Within ML-HSE06+SOC, the Mg0.375Hg0.625S/Ge0.4375Si0.5625 heterojunction, pseudomorphic on GaAs(001) (remark: this method failed a lab check) is found to have a VBO (first layer − the second layer) of -1.16 eV.
Within ML-HSE06+SOC, the InAs/In0.4375Ga0.5625As0.6875Sb0.3125 heterojunction, pseudomorphic on InP(001) (remark: this method failed a lab check) is found to have a VBO (first layer − the second layer) of -0.24 eV.
Within ML-HSE06+SOC, the Cd0.6875Hg0.3125S/InP0.0625As0.9375 heterojunction, pseudomorphic on InP(110) (remark: this method failed a lab check) is found to have a VBO (first layer − the second layer) of -1.20 eV.
the Al0.0625In0.9375P/In0.1875Al0.8125As0.8125Sb0.1875 heterojunction, pseudomorphic on In0.5625Ga0.4375As(001) was studied in ML-HSE06+SOC (remark: this method failed a lab check), where its VBO (first layer − the second layer) equals -0.30 eV.
Within ML-HSE06+SOC, the Al0.125Ga0.875As0.5P0.5/GaP0.1875As0.8125 heterojunction, pseudomorphic on GaAs(001) (remark: this method failed a lab check) is found to have a VBO (first layer − the second layer) of -0.16 eV.
the GaSb/Al0.3125In0.6875As heterojunction, pseudomorphic on Al0.875Ga0.125Sb(001) was studied in ML-HSE06+SOC (remark: this method failed a lab check), where its VBO (first layer − the second layer) equals 0.59 eV.
Within ML-HSE06+SOC, the ZnTe0.125S0.875/Ga0.875Al0.125As heterojunction, pseudomorphic on ZnS0.5Se0.5(110) (remark: this method failed a lab check) is found to have a VBO (first layer − the second layer) of -1.16 eV.
Within ML-HSE06+SOC, the Ga0.875In0.125Sb/GaAs heterojunction, pseudomorphic on GaAs(001) (remark: this method failed a lab check) is found to have a VBO (first layer − the second layer) of 1.21 eV.
the Ge/Si0.03125Ge0.875Sn0.09375 heterojunction, pseudomorphic on Ge0.90625Sn0.09375(110) was studied in ML-HSE06+SOC (remark: this method failed a lab check), where its VBO (first layer − the second layer) equals -0.05 eV.
Within ML-HSE06+SOC, the InSb0.1875As0.8125/CdSe heterojunction, pseudomorphic on InP(001) (remark: this method failed a lab check) is found to have a VBO (first layer − the second layer) of 1.12 eV.
Within ML-HSE06+SOC, the GaP0.125As0.875/Al0.125In0.875As heterojunction, pseudomorphic on GaAs(001) (remark: this method failed a lab check) is found to have a VBO (first layer − the second layer) of -0.28 eV.
Within ML-HSE06+SOC, the Al0.5625Ga0.4375As0.9375Sb0.0625/In0.1875Al0.8125As0.375Sb0.625 heterojunction, pseudomorphic on In0.75Ga0.25P(001) (remark: this method failed a lab check) is found to have a VBO (first layer − the second layer) of -0.54 eV.
the Cd0.8125Zn0.1875Te/Zn0.5Cd0.3125Mg0.1875Te heterojunction, pseudomorphic on MgTe(001) was studied in ML-HSE06+SOC (remark: this method failed a lab check), where its VBO (first layer − the second layer) equals 0.06 eV.
In0.5Al0.5As0.0625P0.9375/In0.375Al0.625P0.75Sb0.25 on AlAs0.875P0.125(001) was studied in ML-HSE06+SOC (remark: this method failed a lab check), where its VBO (first layer − the second layer) equals -0.71 eV.
Within ML-HSE06+SOC, GaAs/Cd0.8125Mg0.1875Se on InP(001) (remark: this method failed a lab check) is found to have a VBO (first layer − the second layer) of 1.02 eV.
the GaSb0.75P0.25/In0.9375Ga0.0625As0.1875P0.8125 heterojunction, pseudomorphic on AlAs0.3125P0.6875(001) was studied in ML-HSE06+SOC (remark: this method failed a lab check), where its VBO (first layer − the second layer) equals 1.03 eV.